Surrogate-model predictions

At the ML-r2SCAN+rVV10 level, a P-4m2 InGaP2(112) [zincblende (110)]/P4/nmm LaOF(100) junction shows a work of separation W_sep of 1.33 J m-2.
At the ML-r2SCAN+rVV10 level, Pm-3m SrTl(111) on I4/mmm Pa(110) shows a work of separation W_sep of 1.89 J m-2.
According to ML-r2SCAN+rVV10, a P6/mmm NbAu2(11-20)/P4mm BaTiO3(100) junction (remark: this method failed a lab check: work of separation) has a work of separation W_sep of 1.97 J m-2.
At the ML-r2SCAN+rVV10 level, a P4_2/mnm Bi2MgO6(100)/P4_2/mnm ZnSb2O6(100) junction shows a work of separation W_sep of 2.95 J m-2.